* cubic MgAl2O4 (Fd-3m), substitutional bromine impurity at the oxygen site, optimal growth conditions for forming the defect: ML-r2SCAN with HSE06 band edges (remark: further charges may be stable) formation energy with Fermi level in mid gap 2.25 eV
* cubic Ag3Sn2Ge3P6 (I-43m), nitrogen in an interstitial position, optimal growth conditions for forming the defect: ML-r2SCAN with HSE06 band edges (remark: further charges may be stable) formation energy with Fermi level in mid gap 2.71 eV